Within ML-DFT (r2SCAN), Zr4AuC2Sb (P-6m2) is found to have a Drude plasma energy ħΩ_p of 3.6 eV. Within ML-DFT (r2SCAN), Hg4SnC2S (Imm2) is found to have a Drude plasma energy ħΩ_p of 3.1 eV. B19 CuNiTi2 (Pmm2, orthorhombic) was studied in ML-DFT (r2SCAN), where its Drude plasma energy ħΩ_p equals 3.4 eV. Au2CoGa2Zn7Mg4 (I4/mmm, tetragonal) was studied in ML-DFT (r2SCAN), where its Drude plasma energy ħΩ_p equals 4.8 eV. Within ML-DFT (r2SCAN), AlGaCu (Pmn2_1, orthorhombic) is found to have a Drude plasma energy ħΩ_p of 7.2 eV. PdCaSr2Ba (P4/mmm, tetragonal) was studied in ML-DFT (r2SCAN), where its Drude plasma energy ħΩ_p equals 2.6 eV. Within ML-DFT (r2SCAN), Ga3CoY3Ge2 (P-62m, hexagonal) is found to have a Drude plasma energy ħΩ_p of 2.7 eV. Within ML-DFT (r2SCAN), YK3Ni2 (P63/m) is found to have a Drude plasma energy ħΩ_p of 2.1 eV.